Estimates for ideal, clean interfaces

estimated r²SCAN+rVV10 predicts that P$\bar{3}$m1 Ta$_{2}$C(0001) on top of R$\bar{3}$m Ge$_{4}$As$_{2}$Te$_{7}$(0001) (remark: this method failed a lab check: work of separation) has a work of separation of 2.19 J/m².

estimated r²SCAN+rVV10 gives I4/mmm Rb$_{2}$CaH$_{4}$(001) on top of Pnma LaBO$_{3}$(101) a work of separation of 0.4 J/m².

estimated r²SCAN+rVV10 predicts that P63/mmc Ti2InN(0001) on Pm-3m LaMg(110) has a work of separation of 2.7 J/m².

estimated r²SCAN+rVV10 gives I4$_{1}$/amd Mo$_{2}$N(101) on top of P$\bar{4}$m2 InGaSb$_{2}$(100) [zincblende (110)] (remark: this method failed a lab check: work of separation) a work of separation of 2.96 J/m².